Calculated results with some random noise added

With approximate HSE06, we obtain for Ge on Ga's site next to a vacancy of Ga in wurtzite GaN an energy gain upon Ge_Ga(+1) + v_Ga(-2) → Ge_Ga–v_Ga(-1) of 1.03 eV.